Approximate values from a learned model for materials that may not exist (not simulated directly).

We ran ML-r²SCAN on SrRhGa2 (No. 63) (remark: probably metallic, and in good metals electrons carry most of the heat) and found that its minimum lattice thermal conductivity is 0.59 W/(m K).

When Ba2CuTaTe5 (C2/m) is calculated with ML-r²SCAN+rVV10, the estimated band gap with spin-orbit coupling is 0.0 eV.

When Y7Zr7Si4 (No. 129) is calculated with ML-r²SCAN, the cohesive energy is 5.3 eV/atom.

We ran ML-r²SCAN on Sc4Ru3Cu (P4/mmm) and found that its volume is 16 Å³ per atom.